Predictions of a model fitted to DFT for known or invented materials (not calculations).

When tetragonal Mg2WPt9 (P4/mmm, No. 123) is calculated with ML-r2SCAN meta-GGA, the sound velocity vT (shear mode) is 2.37 km/s.

When orthorhombic Ti6Co6Ni5Ru (Immm, No. 71) is calculated with ML-r2SCAN meta-GGA, the sound velocity vT (shear mode) is 3.34 km/s.

When rhombohedral Rb3La3NpSe8 (R-3m, No. 166) is calculated with ML-r2SCAN+rVV10, the sound velocity vT (shear mode) is 1.87 km/s.

We ran ML-r2SCAN meta-GGA on trigonal SrAgGaF6 (P-31c, No. 163) and found that its sound velocity vT (shear mode) is 1.84 km/s.

We ran ML-r2SCAN+U on NiMn3O8 (R-3m) and found that its sound velocity vT (shear mode) is 3.34 km/s.

We ran ML-r2SCAN meta-GGA on W2IrPdN (P4/mmm) and found that its sound velocity vT (shear mode) is 3.05 km/s.

When orthorhombic Ti3TaPd (Cmcm, No. 63) is calculated with ML-r2SCAN meta-GGA, the sound velocity vT (shear mode) is 2.53 km/s.

When orthorhombic Ti5Rh6Zn (Immm, No. 71) is calculated with ML-r2SCAN meta-GGA, the sound velocity vT (shear mode) is 2.70 km/s.